Estimates, from a fitted model

Columns: ML-estimated energy gap [eV]; ML-estimated volume per atom [Å³]; ML-estimated Young's modulus E [GPa]; ML-estimated compression modulus [GPa]
I4̄ Ag₂HgCl₄, 3.15 24.7 13.5 24
CsCd₄Ga₄.₈₅Bi₀.₁₅S₁₂, 2.93 24.2 48.4 37
Cs₃Mo₃AsO₁₃, 3.27 18.31 38.9 31
ZnAl₄P₄S, 2.40 20.4 115 80
Ag₃PW₃Se₅S₅, 1.29 21.4 49.0 41
SrV₂SeO₈, 2.44 13.94 69 55
Ba₄Co₂.₄Ru₁.₆O₁₁, 0.88 13.73 131 120
Eu₂MgS₄, 2.00 23.4 66 69
HfS₁.₅₆Te₀.₄₄, 1.11 24.4 58 37
K2In3TlTe6, 1.29 34.5 29.7 18
Ba3ScS4Cl, 3.33 27.8 63 44
NaVH2I0.8Cl1.2O9, 3.60 12.94 34.6 25
In₁.₈₂Sn₀.₁₈O₃.₀₂₆, 3.69 12.65 169 170
Cr3W2NO11, 2.13 11.48 196 150
Ama2 LaAgSiO₄, 4.09 13.79 103 110
AgLaSiTe₄, 1.30 30.8 40.2 31
Li₂Fe₀.₉Mn₀.₁SiO₄, 3.72 10.46 118 100
NaTa3Se2O12, 4.11 14.20 100 67
La₃Lu₀.₂Yb₀.₈Se₆, 1.17 26.9 78 69
Hg₅I₂O₄, 2.14 21.6 36.8 46
KNbMoO₆, 3.30 15.10 76 57
RbCd₄Ga₅Te₁₂, 1.60 32.4 36.1 25
GeTe₀.₇₅S₀.₂₅, 0.66 25.8 47.8 37
MgAg2SiS4, 3.27 21.3 49.0 62